Machine-learning estimates, not calculations

estimated r2SCAN gives the -1 state of In on the Zn site paired with a Zn vacancy in wurtzite ZnO a rate-limiting migration barrier of 1.2 eV.
surrogate r2SCAN predicts that Ta interstitial, q = +1 in Ge in Fd-3m (diamond-cubic) has a migration energy of 1.39 eV.